Estimated by a model fitted to DFT

Task: estimate the ML-HSE06 result for a pair made of an interstitial sodium atom and a silicon self-interstitial in Si (silicon) (remark: shallow levels aren't counted).
Answer: trap level Et − Ev (+/0) 0.64 eV

Q: What does ML-predicted HSE06 give for C on Si's site next to Ga on Si's site in ZrSiO4 (space group I41/amd) (remark: shallow levels aren't counted)?
A: The trap level Et − Ev (−/3−) is 6.02 eV.

Task: estimate the ML-predicted HSE06 result for a pair made of a germanium-for-indium substitution and an interstitial beryllium atom in InP (indium(III) phosphide) (remark: shallow levels aren't counted).
Answer: trap level Et − Ev (3+/+) 0.78 eV

Q: What does ML-predicted HSE06 give for C on Si's site next to Se on O's site in HfSiO4 (space group I41/amd) (remark: shallow levels aren't counted)?
A: The trap level Et − Ev (4+/2+) is 0.8 eV.

Q: What does ML-estimated HSE06 give for a pair made of a nickel-for-silicon substitution and an oxygen-site vacancy in sinoite (disilicon dinitride oxide) (remark: shallow levels aren't counted)?
A: The trap level Et − Ev (+/0) is 1.2 eV.

Q: What does ML-estimated HSE06 give for interstitial Mn next to interstitial Zr in monoclinic ZrO2 (space group P21/c) (remark: shallow levels aren't counted)?
A: The trap level Et − Ev (2+/+) is 3.94 eV.

Q: What does ML-HSE06 give for a pair made of a carbon-for-silicon substitution and an yttrium-for-silicon substitution in alpha-quartz silicon dioxide (space group P3221, #154) (remark: shallow levels aren't counted)?
A: The acceptor ionization energy (0/−) is 2.38 eV.

Q: What does estimated HSE06 give for a pair made of a boron-for-aluminum substitution and a titanium-for-aluminum substitution in AlAs (aluminum arsenide) (remark: shallow levels aren't counted)?
A: The trap level Et − Ev (+/0) is 0.97 eV.

Q: What does estimated HSE06 give for a pair made of an aluminum-for-carbon substitution and a vanadium-for-silicon substitution in 4H-silicon carbide (space group P63mc, #186) (remark: shallow levels aren't counted)?
A: The trap level Et − Ev (3+/2+) is 0 eV.

Q: What does surrogate HSE06 give for Al on C's site next to Sc on C's site in C (space group Fd-3m) (remark: shallow levels aren't counted)?
A: The trap level Et − Ev (2+/+) is 0.27 eV.

Task: estimate the estimated HSE06 result for a pair made of an iron-for-aluminum substitution and a tin-for-aluminum substitution in AlN (aluminum nitride) (remark: shallow levels aren't counted).
Answer: trap level Et − Ev (0/2−) 4.9 eV

Task: estimate the estimated HSE06 result for a pair made of a gallium-site vacancy and an interstitial fluorine atom in GaAs (gallium(III) arsenide) (remark: shallow levels aren't counted).
Answer: trap level Et − Ev (+/0) 0.02 eV

Q: What does ML-predicted HSE06 give for a pair made of a potassium-for-hafnium substitution and a tantalum-for-hafnium substitution in baddeleyite-type hafnium dioxide (remark: shallow levels aren't counted)?
A: The trap level Et − Ev (2+/+) is 0.72 eV.

Q: What does estimated HSE06 give for a pair made of an aluminum-site vacancy and an interstitial sodium atom in theta-aluminium oxide (remark: shallow levels aren't counted)?
A: The trap level Et − Ev (−/2−) is 1.73 eV.

Q: What does ML-predicted HSE06 give for a pair made of a barium-for-zinc substitution and a silicon-for-gallium substitution in InGaZnO4 (IGZO) (space group P2/m, #10) (ordered mixed crystal) (remark: shallow levels aren't counted)?
A: The trap level Et − Ev (2+/+) is 0.29 eV.

Q: What does surrogate HSE06 give for a pair made of an arsenic-for-nitrogen substitution and a zirconium-for-gallium substitution in GaN (gallium(III) nitride) (remark: shallow levels aren't counted)?
A: The trap level Et − Ev (2+/+) is 0.03 eV.

Task: estimate the estimated HSE06 result for a pair made of an indium-for-scandium substitution and a magnesium-for-scandium substitution in C-type scandium(III) oxide (remark: shallow levels aren't counted).
Answer: trap level Et − Ev (−/3−) 5.61 eV

Task: estimate the ML-predicted HSE06 result for a pair made of an indium-for-titanium substitution and a scandium-for-titanium substitution in anatase titania (remark: shallow levels aren't counted).
Answer: trap level Et − Ev (0/2−) 1.1 eV

Q: What does estimated HSE06 give for a pair made of an aluminum-for-tin substitution and a copper-for-tin substitution in romarchite (stannous oxide) (remark: shallow levels aren't counted)?
A: The trap level Et − Ev (−/2−) is 0.59 eV.

Task: estimate the ML-HSE06 result for a pair made of an antimony-for-gallium substitution and an interstitial fluorine atom in beta-gallia (remark: shallow levels aren't counted).
Answer: trap level Et − Ev (+/−) 3.69 eV

Task: estimate the ML-estimated HSE06 result for a pair made of a phosphorus-for-yttrium substitution and a silicon-for-yttrium substitution in cubic yttrium(III) oxide (remark: shallow levels aren't counted).
Answer: trap level Et − Ev (+/−) 4.47 eV

Q: What does estimated HSE06 give for C on Zn's site next to Si on Zn's site in wurtzite ZnO (space group P63mc) (remark: shallow levels aren't counted)?
A: The trap level Et − Ev (4+/2+) is 1.44 eV.

Q: What does surrogate HSE06 give for a pair made of a silver-for-silicon substitution and a silicon self-interstitial in beta-silicon nitride (space group P63/m, #176) (remark: shallow levels aren't counted)?
A: The trap level Et − Ev (2−/3−) is 5.17 eV.

Q: What does surrogate HSE06 give for a pair made of a titanium-for-boron substitution and an interstitial lithium atom in h-boron nitride (space group P63/mmc, #194) (remark: shallow levels aren't counted)?
A: The trap level Et − Ev (+/0) is 3.17 eV.

Task: estimate the estimated HSE06 result for a pair made of a hafnium-for-germanium substitution and a sodium-for-germanium substitution in alpha-quartz germanium oxide (remark: shallow levels aren't counted).
Answer: trap level Et − Ev (2−/3−) 3.53 eV

Task: estimate the ML-HSE06 result for Be on Zr's site next to interstitial K in HfZrO4 (space group Pc) (an ordered alloy) (remark: shallow levels aren't counted).
Answer: trap level Et − Ev (+/−) 1.16 eV

Q: What does surrogate HSE06 give for a pair made of a magnesium-for-beryllium substitution and an interstitial nickel atom in wurtzite beryllia (space group P63mc, #186) (remark: shallow levels aren't counted)?
A: The trap level Et − Ev (2−/4−) is 9.52 eV.

Task: estimate the ML-estimated HSE06 result for a pair made of a zinc-for-lanthanum substitution and an interstitial vanadium atom in hexagonal lanthanum(III) oxide (remark: shallow levels aren't counted).
Answer: trap level Et − Ev (+/0) 3.43 eV

Q: What does ML-estimated HSE06 give for a pair made of a lanthanum-for-magnesium substitution and an interstitial hydrogen atom in MgO (magnesia) (remark: shallow levels aren't counted)?
A: The trap level Et − Ev (2+/0) is 4.2 eV.

Task: estimate the ML-HSE06 result for a pair made of a molybdenum-for-indium substitution and a silicon-for-gallium substitution in CuAu-type InGaAs2 (ordered mixed crystal) (remark: shallow levels aren't counted).
Answer: trap level Et − Ev (2+/+) 0.31 eV